HgGeN2 (Pna21), migration of the nitrogen vacancy, ion charge: -3, path: the easiest by ML-HSE06 on a learned potential's paths -> activation energy for migration 1.22 eV
InYN2 (Pna21), Y migration by the vacancy mechanism, charge: 3, path: the easiest by ML-r²SCAN on a learned potential's paths -> activation energy for migration 1.89 eV
GaSc3P (I4/m), phosphorus hopping between interstitial positions, path: the easiest by ML-r²SCAN on a learned potential's paths -> activation energy for migration 1.36 eV
Sn5Ba (P6/mmm), migration of the tin vacancy, path: the easiest by ML-r²SCAN on a learned potential's paths -> activation energy for migration 0.27 eV
TiS (Pnma), migration of the sulfur vacancy, path: the easiest by ML-r²SCAN on a learned potential's paths -> activation energy for migration 2.36 eV
BiCa2O2(PO4) (Pnma), Ca migration by the interstitial mechanism, charge: 2, path: the easiest by ML-HSE06 on a learned potential's paths -> activation energy for migration 0.42 eV
ordered Cd0.25Mg0.75Te (P-43m), migration of the magnesium vacancy, ion charge: 2, path: the easiest by ML-r²SCAN+rVV10 on a learned potential's paths -> activation energy for migration 0.81 eV
Ni3Li2Si3O10 (C2/c), migration of the lithium vacancy, ion charge: 2, path: the easiest by ML-HSE06 on a learned potential's paths -> activation energy for migration 0.84 eV